Approximate values: calculated results with some random noise added.

Turning to Ag migration by the interstitial mechanism in GeO2 (P3121, α-quartz, charge +1), the approximate r²SCAN migration energy along [0 0 1] amounts to about 0.04 eV.
As for the GaSb0.375P0.625–Sn0.03125Ge0.96875 heterointerface, coherently strained to (110)-oriented Ge (remark: this method failed a lab check: barrier for electrons), the conduction band discontinuity ΔE_c (positive if higher in Ge0.96875Sn0.03125) with approximate HSE06 + SOC comes out at about -0.17 eV.
Going by approximate r²SCAN+rVV10 with HSE06 band edges, the conduction band discontinuity ΔE_c (positive if higher in As2Se3) for an As2Se3 (010)/AuBr (001) stack should be 0.0 eV.
The impurity energy at the interface relative to the Si interior obtained with approximate r²SCAN for Sb in place of Si at the interface of GaP on Si(001) (0.84×10¹⁴ per cm²) is about 0.07 eV.
If approximate r²SCAN is used for vacancy-assisted diffusion of substitutional Sn on Zn sites in ZnSe (q=0), the resulting energy of the highest saddle point for an impurity jump is about 1.63 eV.
The approximate r²SCAN+rVV10 (VASP, on a learned potential's structure, coarse mesh) data give the GB segregation energy E_seg per defect for a Σ13(134) grain boundary in rhodium with fluorine segregated to interstitial site 2 as about -2.56 eV.
The approximate HSE prediction for the E_mig for 3D diffusion of interstitial Be diffusion in GaSb (q=+2) (remark: r2SCAN's barrier changed by +0.40 eV from the smaller supercell to the larger, so it may not be converged in the cell's size) is about 0.56 eV.
Based on approximate r²SCAN, the impurity-vacancy binding energy (positive for attraction) for vacancy-assisted diffusion of substitutional W on Ta sites in bcc Ta (Im-3m) is estimated at 0.12 eV.
Applied to a N–Ti defect pair (N_O–Ti_Hf) in monoclinic HfO2 (P2_1/c), approximate HSE gives the ε(-/2-) − E_v as about 4.5 eV.
For Al on Y's site next to interstitial O in cubic Y2O3 (Ia-3), the metastable ε(+/0) − E_v expected from approximate PBE0 is 1.70 eV.
System: an Al–F defect pair (Al_Ga–F_O) in monoclinic InGaZnO4 (P2/m, atomically ordered alloy); functional: approximate HSE; pairing energy for neutral pair from neutral constituents (positive = bound): about -0.4 eV.
In this work, the ε(+/0) − E_v for a C–O defect pair (C_N–O_N) in GaN at the approximate HSE level is 0.12 eV.
According to approximate r²SCAN, the lowest energy found relative to the nearest-neighbour configuration for defects 5.35 Å apart in charge state +2 for a Zr–Zr defect pair (Zr_Y–Zr_Y) in cubic Y2O3 (Ia-3) equals about 0.0 eV.
[approximate r²SCAN+rVV10 with HSE06 band edges] The conduction band discontinuity ΔE_c (positive if higher in AlF3) for an AlF3 (0001)/RbSmSe2 (10-14) stack (remark: 4f levels left out) is about 1.6 eV.
The value we adopt for the approximate HSE migration energy along [0 0 1] of interstitial Ru diffusion in zircon-type HfSiO4 (I4_1/amd, q=+1, unpaired electrons: 1) (remark: If the spin changes on the way, to 3 unpaired electrons, the barrier in r2SCAN could be as low as 1.05 eV; If the spin changes on the way, to 3 unpaired electrons, the barrier in HSE06 could be as low as 1.08 eV) is about 1.18 eV.
